Compound; Space group; Case; Method; Remark; Result
PdSb2(100) deposited on Pt2Si(100); -; -; ML-r2SCAN+rVV10; this method failed a lab check; work of separation W_sep 1.84 J m-2
Rh5Fe2In4ZnY3; Pnma, no. 62; -; ML-r2SCAN meta-GGA; -; Drude plasma frequency 2.26 eV
P-3m1 NiTe2(0001) on R-3m AgScO2(01-12); -; -; ML-r2SCAN+rVV10 with HSE06 band edges; this method failed a lab check; Φ_Bn 2.05 eV
PdBi2La2Ca2; I4/mmm, no. 139; -; ML-r2SCAN+rVV10; -; predicted electronic band gap 0.00 eV
Nb5N4(103); I4/mmm, no. 139; -; ML-r2SCAN meta-GGA; -; vacuum work function 3.34 eV
GaCo4CuS8(110); F-43m, no. 216; -; ML-r2SCAN meta-GGA; -; γ_surf 1.05 J m-2
Im-3m Cr(111) on I4/mmm Ba2ZnN2(001); -; -; ML-r2SCAN+rVV10 with HSE06 band edges; this method failed a lab check; Φ_Bn 0.22 eV
AuRbCsBr; R3m, no. 160; -; ML-r2SCAN and r2SCAN+rVV10; -; high-frequency relative permittivity 3.16
zirconium(II) iodide; Pmn21, no. 31; -; ML-r2SCAN meta-GGA; -; G 12.4 GPa
Pt(100) deposited on CaZrO3(001); -; -; ML-r2SCAN+rVV10; this method failed a lab check; work of separation W_sep 1.80 J m-2
CuZn(110)/monolayer MoSe2; -; -; ML-r2SCAN+rVV10 with HSE06 band edges; this method failed a lab check; Φ_Bn 0.58 eV
IrPbSb; F-43m; (111) surface; an ML model of the study of adsorption in HSE06 (starting from r2SCAN's structures); -; E_ad of C using HSE06 3.70 eV
CaB4Te7; Pmn21, no. 31; Ca monovacancy (V_Ca), Δμ at the growth limit of lowest defect ΔH_f; ML-r2SCAN with HSE06 band edges; further charges may be stable; defect formation enthalpy with the Fermi energy at midgap -0.07 eV
ScRh3(100) deposited on Mg3P2(100); -; -; ML-r2SCAN+rVV10; this method failed a lab check; work of separation W_sep 3.01 J m-2
Bi5TiLi11; P3m1, no. 156; -; ML-GW (G0W0 from r2SCAN); -; predicted electronic band gap 0.76 eV
GaAsO3S; P1; at 300 K; ML-r2SCAN meta-GGA; -; phonon thermal conductivity of the isotopically pure crystal 4.8 W m⁻¹ K⁻¹